Compound; Theory; Remark; Effective metal work function [eV]
Al3Ga on amorphous Al2O3; ML-DFT (r2SCAN); "a learned potential made the glass; this method failed a lab check"; 3.70
Sr3Co deposited on a-HfSiO4; ML-DFT (r2SCAN); "a learned potential made the glass; this method failed a lab check"; 3.64